## amorphous Zr/B-doped SiO2 (9 cation % Zr and 6 cation % B)
ML-r²SCAN+rVV10 results
remark: a learned potential made the glass
energy of formation ΔEf: -3.0 eV/atom

## hexagonal BaPtTe (10-13) (space group P6_3/mmc)
ML-r²SCAN results
DFT-r2SCAN adsorption energy of atomic fluorine: -1.8 eV

## R-3c Ga2O3 (01-12) on top of P-3m1 Ti2O (10-10)
ML-r²SCAN+rVV10 results
remark: this method failed a lab check
work of separation (WoS): 4.1 J m⁻²

## hexagonal LaPd2W3 (space group P6/mmm)
ML-r²SCAN results
bulk elastic modulus: 188 GPa

## hafnium-barium-boron metallic glass (44 at.% Hf, 22 at.% Ba and 34 at.% B, 2.112 g/cc)
ML-r²SCAN+rVV10 results
remark: a learned potential made the glass
energy of formation ΔEf: 0.0 eV/atom

## monoclinic InAl2As3 (space group Cc)
ML-r²SCAN and r²SCAN+rVV10 results
ε∞: 9

## monoclinic SrGa2Ge2O8 (space group P2_1/c), interstitial O
ML-HSE results
remark: further charges may be stable
acceptor level (0/-1) above Ev: 3.1 eV

## tetragonal LuAg5Si (113) (space group P4/mmm)
ML-r²SCAN results
specific surface energy: 1.1 J m⁻²